At the ML-DFT (r2SCAN) level, Ir3Sb deposited on amorphous SiO2 (remark: a learned potential made the glass) shows an unrelaxed work of separation of 0.14 J/m2.